Machine-learning estimates, not calculations

compound; space group; system; theory; remark; result
monoclinic hafnia; No. 14; nitrogen dopant on an oxygen site complexed with an arsenic dopant on a hafnium site; ML-hybrid DFT (HSE06); shallow levels aren't counted; (-4/-2) thermodynamic transition level above the valence band edge 5.21 eV
4H-silicon carbide; -; interstitial iron atom complexed with a scandium dopant on a silicon site; estimated hybrid DFT (HSE06); shallow levels aren't counted; (0/+1) thermodynamic transition level above the valence band edge 0.91 eV